Estimated by a model fitted to DFT

With estimated r²SCAN+rVV10, we obtain for B2 HoMg(110)/cubic Rb3AuO(100) (remark: this method failed a lab check: work of separation) a work of interfacial separation of 1.24 J/m2. With estimated r²SCAN+rVV10, we obtain for orthorhombic GeS(100)/olivine-type BeAl2O4(100) a work of interfacial separation of 1.17 J/m2. Calculations on rhombohedral B(11-20)/trigonal Te(10-10) with estimated r²SCAN+rVV10 yield a work of interfacial separation of 1.76 J/m2. Calculations on cubic GaAs(100)/orthorhombic CaZrO3(010) with estimated r²SCAN+rVV10 yield a work of interfacial separation of 1.33 J/m2. Calculations on orthorhombic Ag3PS4(100)/cubic HfO2(111) with estimated r²SCAN+rVV10 yield a work of interfacial separation of 0.56 J/m2. With estimated r²SCAN+rVV10, we obtain for RuO2(110) (rutile type) covered by RuAl(110) (remark: this method has passed no lab check, and failed one on pairs that react) a work of separation (WoS) of 3.24 J/m2. Calculations on BaO-terminated BaTiO3(001) (cubic perovskite type) covered by Zn(0001) with estimated r²SCAN+rVV10 (remark: this method failed a lab check: a work of adhesion's change between two substrates) yield a work of separation (WoS) of 0.58 J/m2. With estimated r²SCAN+rVV10, we obtain for Fm-3m LaH2(111) on P21/m V2O5(001) (remark: this method failed a lab check: work of separation) a work of interfacial separation of 3.77 J/m2. Calculations on α-Al(110)/tetragonal CoGa3(100) with estimated r²SCAN+rVV10 yield a work of interfacial separation of 2.22 J/m2. With estimated r²SCAN+rVV10, we obtain for Fd-3m HfW2(111) on Fm-3m Ac(111) a work of interfacial separation of 3.1 J/m2. Calculations on cubic MgPd(110)/rhombohedral RbErS2(0001) with estimated r²SCAN+rVV10 (remark: this method failed a lab check: work of separation) yield a work of interfacial separation of 0.29 J/m2. With estimated r²SCAN+rVV10, we obtain for Pm-3m FeCo(110) on Fm-3m Pt(100) a work of interfacial separation of 4.9 J/m2. With estimated r²SCAN+rVV10, we obtain for hexagonal InN(11-20)/cubic SrZrO3(100) a work of interfacial separation of 2.35 J/m2. Calculations on fcc Ac(111)/tetragonal Ba2OTe(001) with estimated r²SCAN+rVV10 (remark: this method failed a lab check: work of separation) yield a work of interfacial separation of 0.54 J/m2. Calculations on CoAl(110) on ZrN(001) (rock salt structure) with estimated r²SCAN+rVV10 (remark: this method has passed no lab check, and failed one on pairs that react) yield a work of separation (WoS) of 2.75 J/m2. Calculations on cubic TiRu(111)/hexagonal CuS(0001) with estimated r²SCAN+rVV10 yield a work of interfacial separation of 3.97 J/m2. With estimated r²SCAN+rVV10, we obtain for cubic Ca(110)/ferroelectric orthorhombic HfO2(100) (remark: this method failed a lab check: work of separation) a work of interfacial separation of 1.21 J/m2. Calculations on tetragonal NbP(001)/orthorhombic CrB(111) with estimated r²SCAN+rVV10 yield a work of interfacial separation of 4.74 J/m2. With estimated r²SCAN+rVV10, we obtain for Pm-3m FeNi3(111) on I4/mmm SrO2(001) (remark: this method failed a lab check: work of separation) a work of interfacial separation of 3.61 J/m2. Calculations on P4/mmm FeNi(100) on Cmcm HfGe2(021) with estimated r²SCAN+rVV10 yield a work of interfacial separation of 3.44 J/m2. Calculations on hexagonal AuSn(10-10)/fcc Pd(111) with estimated r²SCAN+rVV10 yield a work of interfacial separation of 2.78 J/m2. With estimated r²SCAN+rVV10, we obtain for hexagonal Nb2GaC(0001)/tetragonal Cu2ZnGeSe4(101) (remark: this method failed a lab check: work of separation) a work of interfacial separation of 3.33 J/m2. Calculations on P6/mmm LaGa2(10-11) on P2/c Lu2WO6(001) with estimated r²SCAN+rVV10 (remark: this method failed a lab check: work of separation) yield a work of interfacial separation of 1.42 J/m2. With estimated r²SCAN+rVV10, we obtain for tetragonal W5Si3(110)/wurtzite-stannite Cu2ZnSiS4(010) (remark: this method failed a lab check: work of separation) a work of interfacial separation of 1.49 J/m2. With estimated r²SCAN+rVV10, we obtain for L12 CuAu3(110)/orthorhombic PdSe2(001) (remark: this method failed a lab check: work of separation) a work of interfacial separation of 1.17 J/m2. With estimated r²SCAN+rVV10, we obtain for rhombohedral LaAlO3(11-20)/monoclinic Lu2WO6(001) a work of interfacial separation of 2.28 J/m2. With estimated r²SCAN+rVV10, we obtain for I-42d CuGaS2(110) on Ama2 Sr2GeSe4(010) a work of interfacial separation of 0.66 J/m2. Calculations on α-W(110)/orthorhombic CrB(010) with estimated r²SCAN+rVV10 yield a work of interfacial separation of 5.67 J/m2. Calculations on tetragonal HfO2(100)/trigonal SrZn2As2(0001) with estimated r²SCAN+rVV10 yield a work of interfacial separation of 1.27 J/m2. Calculations on R-3m Ba3As2O8(0001) on C2/m NiPS3(001) with estimated r²SCAN+rVV10 yield a work of interfacial separation of 0.37 J/m2. Calculations on L10 NbIr(101)/cubic YSe(100) with estimated r²SCAN+rVV10 yield a work of interfacial separation of 2.03 J/m2. Calculations on hexagonal YGa2(10-11)/orthorhombic VB(010) with estimated r²SCAN+rVV10 yield a work of interfacial separation of 3.2 J/m2.